Surrogate-model predictions

{"formula": "InGaZnO4", "sg": "P2/m", "case": "complex of tin in place of one zinc atom and a vacant zinc site, an ordered alloy", "xc": "ML-HSE06", "remark": "shallow levels aren't counted", "transition level below conduction band (+1/0) [eV]": 2.36}
{"formula": "rock-salt MgO", "case": "Hf substituting for Mg immediately neighbouring C on the O sublattice", "xc": "surrogate HSE06", "binding energy of the complex formed via C_O(-2) + Hf_Mg(+1) → C_O–Hf_Mg(-1) [eV]": 1.93}
{"formula": "monoclinic HfO2", "case": "nearest-neighbour configuration of B occupying one Hf site and the Ti_Hf substitutional defect", "xc": "surrogate HSE06", "fixed-charge binding energy (q = -2) [eV]": 0.1}
{"formula": "monoclinic ZrO2", "sg": "P21/c", "case": "nearest-neighbor pair of substitutional zinc on the zirconium sublattice and rhenium replacing a zirconium atom", "xc": "ML-HSE06", "remark": "shallow levels aren't counted", "transition level for +3/+1 relative to the VBM [eV]": 0.63}
{"formula": "ZrSiO4", "case": "+4 state of interstitial Sn atoms, zircon-type", "xc": "surrogate r2SCAN", "diffusion barrier [eV]": 1.26}
{"formula": "hafnon, HfSiO4", "case": "complex of a beryllium atom occupying a silicon site and zinc replacing a silicon atom", "xc": "surrogate HSE06", "remark": "shallow levels aren't counted", "position of the -1/-2 level above the VBM [eV]": 1.87}
{"formula": "Ir", "sg": "Fm-3m", "case": "vacancy-mediated palladium diffusion, fcc, on Ir's site, paired with a vacancy of Ir", "xc": "ML-estimated r2SCAN", "migration enthalpy [eV]": 2.48}
{"formula": "sinoite (Si2N2O)", "case": "C_Si-Li_i complex", "xc": "surrogate HSE06", "fixed-charge binding energy for C_Si(-1) + Li_i(-1) → C_Si–Li_i(-2) [eV]": 2.08}
{"formula": "theta-Al2O3", "sg": "C2/m", "case": "substitutional Cu on the Al sublattice paired with a V_O vacancy", "xc": "ML-estimated HSE06", "binding energy at E_F = the conduction band's bottom [eV]": 1.28}
{"formula": "zinc-blende BAs", "case": "Nb_B–V_B complex in charge state -1", "xc": "ML-estimated r2SCAN", "migration enthalpy [eV]": 3.84}
{"formula": "zinc-blende GaAs", "sg": "F-43m", "case": "first-neighbour pair formed by the Fe-on-Ga substitution and Ga on the As sublattice", "xc": "ML-estimated HSE06", "pair binding energy at total charge -1 [eV]": 0.82}
{"formula": "InP", "sg": "F-43m", "case": "-4 state of vacancy-assisted Sr on In sites (with V_In), zinc-blende", "xc": "estimated HSE06", "activation energy for migration [eV]": 2.09}
{"formula": "monoclinic Ga2O3", "case": "La_Ga substitutional defect in the first coordination shell of W on the Ga sublattice", "xc": "ML-predicted HSE06", "complex binding energy for total charge +1 [eV]": 0.09}
{"formula": "α-quartz SiO2", "case": "interstitial Li atom and Na at an interstitial site on neighbouring sites", "xc": "estimated HSE06", "stabilization energy of the pair in Li_i(+1) + Na_i(+1) → Li_i–Na_i(+2) [eV]": -1.1}
{"formula": "silicon", "case": "Au on Si's site next to interstitial Be", "xc": "ML-estimated HSE06", "remark": "shallow levels aren't counted", "ε(+1/0) measured down from the conduction band edge [eV]": 0.66}
{"formula": "4H-SiC", "case": "nearest-neighbour configuration of substitutional N on the C site and an extra K atom between lattice sites", "xc": "estimated HSE06", "charge-neutral pair binding energy [eV]": 0.43}
{"formula": "CdTe", "case": "vacancy-assisted S on Te sites (with V_Te) carrying total charge +2, zinc-blende", "xc": "surrogate HSE06", "migration barrier [eV]": 1.15}
{"formula": "fluorite CaF2", "case": "1NN complex of P substituting for F with the Na_Ca substitutional defect", "xc": "ML-estimated HSE06", "remark": "shallow levels aren't counted", "thermodynamic +5/+3 level above the valence band [eV]": 2.31}
{"formula": "2H-MoS2", "sg": "P63/mmc", "case": "substitutional Ta on the Mo site paired with an interstitial Co atom at nearest-neighbour distance", "xc": "ML-HSE06", "energy gain upon Ta_Mo(-1) + Co_i(+1) → Ta_Mo–Co_i(0) [eV]": 0.51}
{"formula": "cubic diamond (C)", "case": "substitutional O on the C site paired with an extra Cu atom between lattice sites at nearest-neighbour distance", "xc": "ML-HSE06", "binding energy (positive if they attract) (Fermi level at the valence band's top) [eV]": -0.41}
{"formula": "bixbyite Sc2O3", "case": "single Sc vacancy next to Zn occupying one Sc site", "xc": "ML-HSE06", "binding energy (positive if they attract) (Zn_Sc(0) + v_Sc(0) → Zn_Sc–v_Sc(0)) [eV]": 1.12}
{"formula": "wurtzite AlN", "case": "interstitial C beside Ge substituting for Al", "xc": "ML-estimated HSE06", "binding energy (positive if they attract) (Fermi level at the conduction band's bottom) [eV]": 0.55}
{"formula": "CuAu-I ordered InGaAs2", "case": "Br on the As sublattice immediately neighbouring an interstitial As atom, an ordered alloy", "xc": "estimated HSE06", "binding energy of the +3 complex [eV]": -0.63}
{"formula": "bromellite (BeO)", "case": "Sc substituting for Be next to a Ti_Be substitution", "xc": "ML-predicted HSE06", "remark": "shallow levels aren't counted", "ε(+2/+1) above the valence band maximum [eV]": 4.48}